Approximate values: calculated results with some random noise added.

Turning to In0.125Al0.1875Ga0.6875As0.125P0.875/Al0.6875Ga0.3125P on GaAs(001), the approximate HSE06 + SOC barrier height for holes going from In0.125Al0.1875Ga0.6875As0.125P0.875 to Al0.6875Ga0.3125P amounts to 0.54 eV.
With the approximate HSE06 + SOC functional, the barrier height for holes going from In0.0625Al0.9375As0.0625P0.9375 to Al0.6875Ga0.3125As0.375P0.625 for the junction between In0.0625Al0.9375As0.0625P0.9375 and Al0.6875Ga0.3125As0.375P0.625, (001) orientation, at the in-plane lattice constant of GaP works out to -0.4 eV.
The approximate HSE06 + SOC functional places the barrier height for holes going from In0.1875Ga0.8125P to Al0.5625Ga0.4375As for the junction between InGaP (18.75% In) and AlGaAs (56.25% Al), (001) orientation, at the in-plane lattice constant of GaAs at 0.01 eV.
For the barrier height for holes going from NaTaO3 to KTa0.75Nb0.25O3 for the junction between NaTaO3 and KTa0.75Nb0.25O3, (001) orientation, at the in-plane lattice constant of Ba0.5Sr0.5TiO3, the approximate dielectric-dependent hybrid + SOC value is about 0.0 eV.
If you need the barrier height for holes going from InAs to In0.375Al0.4375Ga0.1875Sb for the junction between InAs and In0.375Al0.4375Ga0.1875Sb, (001) orientation, at the in-plane lattice constant of InAs, approximate HSE06 + SOC gives -0.56 eV.
What does approximate HSE06 + SOC give for the barrier height for holes going from Al0.75Ga0.25N to In0.25Al0.75N of Al0.75Ga0.25N/In0.25Al0.75N on GaN(0001) (remark: this method failed a lab check: barrier for holes)? -0.1 eV.
The approximate HSE06 + SOC data give the barrier height for holes going from Cd0.625Mg0.375Te to CdTe for the junction between CdMgTe (62.5% Cd) and CdTe, (001) orientation, at the in-plane lattice constant of CdTe as about 0.0 eV.
Going by approximate HSE06 + SOC, the barrier height for holes going from InAs0.625P0.375 to In0.8125Al0.1875As for the junction between InAsP (37.5% P) and InAlAs (81.25% In), (110) orientation, at the in-plane lattice constant of InAs0.625P0.375 should be about 0.03 eV.
For the barrier height for holes going from Al0.625Ga0.375As0.875P0.125 to GaAs0.3125P0.4375Sb0.25 of the junction between Al0.625Ga0.375As0.875P0.125 and GaAs0.3125P0.4375Sb0.25, (001) orientation, at the in-plane lattice constant of GaAs, approximate HSE06 + SOC yields -0.49 eV.
